Provenance: each value below was estimated by a machine-learned model emulating the named method, and none was calculated or measured. Some random noise has been added.

For the interfacial segregation energy (energy at the preferred interface site, taking the semiconductor interior as zero) of a substitutional C atom at the junction of Ni₄B₃ and Si(100) (remark: an idealized interface), ML-estimated DFT (r2SCAN) yields -0.19 eV.
The ML-estimated DFT (r2SCAN) energy of segregation (dopant at the optimal interface site minus dopant in the semiconductor) for Lu₃Si₅ (AlB2 type with ordered vacancies) on Ge(111) with a single Sc interstitial at the interface (remark: an idealized interface) is -2.6 eV.
For the bulk-to-interface segregation energy of a single Au interstitial at the interface of Yb₃Ge₅ on Ge(100) (remark: an idealized interface), ML-estimated DFT (r2SCAN) yields -3.31 eV.
For a system consisting of an extra Co atom between lattice sites at the interface between SnO₂ and Si(100) (remark: an idealized interface; a learned potential made the glass), the ML-estimated DFT (r2SCAN) interface segregation energy is about -0.1 eV.
Based on ML-estimated DFT (r2SCAN), the energy of segregation (dopant at the optimal interface site minus dopant in the semiconductor) for the Pt interstitial sitting between the ErZn₁₂ film and the SiGe(110) surface (remark: an idealized interface) is estimated at -2.8 eV.
For the interface segregation energy (lowest-energy interface site minus semiconductor bulk site) of the Sb_Si substitutional defect at the SiGe(100) face beneath a layer of CaBi₂ (relaxed from COD 7226121) (remark: an idealized interface), ML-estimated DFT (r2SCAN) yields about -1.2 eV.
The ML-estimated DFT (r2SCAN) value of the interfacial segregation energy (energy at the preferred interface site, taking the semiconductor interior as zero) for S substituting for Si placed at the Sc₀.₆La₀.₄O₁.₅-on-Si(100) interface (remark: an idealized interface; a learned potential made the glass) is -1.1 eV.
Applied to S at an interstitial site at the junction of ErLaO₃ and Si(100) (remark: an idealized interface; a learned potential made the glass), ML-estimated DFT (r2SCAN) gives the interface segregation energy as about -2.12 eV.
For an extra O atom between lattice sites at the SiGe(100) face beneath a layer of CaBi₂ (remark: an idealized interface), we find the ML-estimated DFT (r2SCAN) best-site segregation energy (interface minus semiconductor interior) to be about -2.4 eV.
In the case of Zr₂Cu on Si(111) with In substituting for Si at the interface (remark: an idealized interface), the segregation energy from ML-estimated DFT (r2SCAN) is about -1.2 eV.
The segregation energy per dopant atom for the Al_i defect at the Si(110) face beneath a layer of HfW₂ (relaxed from COD 1538989) (remark: an idealized interface), according to ML-estimated DFT (r2SCAN), is about -2.2 eV.
Within ML-estimated DFT (r2SCAN), the segregation energy (minimum dopant energy over interface sites minus its energy within the semiconductor) for a substitutional Sn atom in the interfacial region of ZrN₀.₁₉O₁.₇₁/SiGe₃(001) (remark: an idealized interface; a learned potential made the glass) comes to about -0.3 eV.
What does ML-estimated DFT (r2SCAN) give for the dopant segregation energy (positive if the dopant prefers the semiconductor interior to every interface site) of the H_i defect at the Dy₀.₉Si₀.₁O₁.₅₅/SiGe(100) interface (remark: an idealized interface; a learned potential made the glass)? -2.7 eV.
The ML-estimated DFT (r2SCAN) functional places the interface segregation energy for Nb₅Si₃ (relaxed from COD 1528784) on Ge(111) with interstitial Zn at the interface (remark: an idealized interface) at -1.97 eV.
We report the ML-estimated DFT (r2SCAN) best-site segregation energy for interstitial Na at the Si(100) face beneath a layer of NiGe (remark: an idealized interface) as -1.7 eV.
For In at a site normally held by Ge at the Ge(111) face beneath a layer of PtPb₄ (remark: an idealized interface), ML-estimated DFT (r2SCAN) gives the best-site segregation energy as about -1.1 eV.
ML-estimated DFT (r2SCAN) segregation energy per dopant atom for an interface between Be and Ge(111) containing interstitial Mo (remark: an idealized interface): -1.4 eV.
